Read every value below as a machine-learned estimate of what the stated method would give, not as a calculation or measurement. Some random noise has been added.

The table lists the ML-estimated r2SCAN+rVV10 relaxed separation work for the W(110)/B-terminated ScB2(11-21) boundary decorated with 3.6e14 H atoms per square centimetre (remark: this method has passed no lab check, and failed one on pairs that react) as 4.60 J m⁻².
Within ML-estimated r2SCAN, the relaxed work of adhesion for the Ni(111)/β-silicon nitride-type Si3N4(0001) boundary decorated with O at 12.0 atoms per nm² (remark: not checked against measurements) comes to about 1.2 J m⁻².
With ML-estimated r2SCAN+rVV10, the relaxed film-substrate work of separation for NiAl(110) deposited over 2.3e14 atoms/cm² of H on ZrC(001) (remark: this method has passed no lab check, and failed one on pairs that react) is 2.07 J m⁻².
The value we adopt for the ML-estimated r2SCAN relaxed work of adhesion of an overlayer of Ir(001) on Nb2C(01-11) with 9.0 atoms/nm² of O at the buried interface (remark: not checked against measurements) is 1.0 J m⁻².
The work of separation (relaxed separated slabs minus the joined interface, per unit area, with the impurity on its preferred side) that ML-estimated r2SCAN+rVV10 assigns to In(101)/Si2N2O(010) with N at 0.44 monolayer coverage between film and substrate (remark: this method failed its lab check) is 1.8 J m⁻².
Within ML-estimated r2SCAN+rVV10, the relaxed separation energy per unit area for the Al(001)/SrVO3(110) stack with Zr at 0.94 monolayer coverage between the layers (remark: this method has passed no lab check, and failed one on pairs that react) comes to 2.8 J m⁻².
The short answer is that the ML-estimated r2SCAN+rVV10 relaxed work of adhesion for the TiN(001)/Ti-terminated Ti3SiC2(0001) interface with 4.1e14 H atoms per square centimetre (remark: this method has passed no lab check, and failed one on pairs that react) is 2.1 J m⁻².
For Ta2C(01-11) coated with Nb(110), with 12.6 atoms of C per square nanometre at the boundary (remark: this method has passed no lab check, and failed one on pairs that react), the relaxed work of separation (cost per unit area of detaching the film, with the impurity on the more favourable face) expected from ML-estimated r2SCAN+rVV10 is 3.64 J m⁻².
Turning to Sn-terminated Zr2SnC(0001) coated with Fe(110), with N at 5.1 atoms per nm² at the boundary (remark: not checked against measurements), the ML-estimated r2SCAN impurity-modified work of separation amounts to 1.9 J m⁻².
In ML-estimated r2SCAN, the relaxed separation work (lower of the values for leaving the impurity on the film or on the substrate) associated with the Al(111)/V-terminated VB2(0001) interface with a sheet density of 3.2e14 Mn atoms per cm² (remark: not checked against measurements) is 4.0 J m⁻².
For a system consisting of the interface between Sr(111) and TaN-terminated Ta2N(-12-11) containing 4.9e14 S atoms per square centimetre (remark: not checked against measurements), the ML-estimated r2SCAN relaxed interfacial work of separation is 1.41 J m⁻².
ML-estimated r2SCAN+rVV10 | the interface between Cr(110) and LaOBr(001) containing a sheet density of 4.9e14 H atoms per cm² (remark: this method failed a lab check: a work of adhesion's change between two substrates) | film-substrate work of separation (including relaxation, with the impurity remaining on the surface where it is more stable) | about 0.6 J m⁻²
Using ML-estimated r2SCAN+rVV10, we find that the film-substrate work of separation (including relaxation, with the impurity remaining on the surface where it is more stable) for a layer of TiN(001) on a substrate of AlF3(01-12) with 4.2e14 Mn atoms per square centimetre sandwiched between them (remark: this method failed a lab check: a work of adhesion's change between two substrates) is 1.02 J m⁻².
Next is HfC(110) covered first with C at 6.1 atoms per nm² and then with In(101) (remark: this method has passed no lab check, and failed one on pairs that react), where ML-estimated r2SCAN+rVV10 puts the work of separation after relaxation at 1.24 J m⁻².
The predicted relaxed work of separation (impurity left on the energetically preferred surface) for Pb(001) on TaN-terminated ε-TaN-type TaN(11-21) with 1.11 ML of Al where the two meet (remark: not checked against measurements), using ML-estimated r2SCAN, is about 0.9 J m⁻².
For the TiN(001)/baddeleyite-type ZrO2(-111) interface after the addition of an amount of Cl equivalent to 0.50 ML (remark: this method failed a lab check: a work of adhesion's change between two substrates), the ML-estimated r2SCAN+rVV10 work of separation (relaxed separated slabs minus the joined interface, per unit area, with the impurity on its preferred side) is 0.7 J m⁻².
For an interface holding O at a coverage of 1/3 ML between Pt(111) and rutile-type GeO2(101) (remark: this method failed a lab check: a work of adhesion's change between two substrates), ML-estimated r2SCAN+rVV10 gives the relaxed work of separation (impurity left on the energetically preferred surface) as 0.7 J m⁻².
The interfacial work of separation (both surfaces relaxed, impurity retained by the one that binds it more strongly) for Au(111) in contact with MoN-terminated MoN(11-20) across an interface containing 7.2e14 C atoms per square centimetre (remark: not checked against measurements), according to ML-estimated r2SCAN, is 1.4 J m⁻².
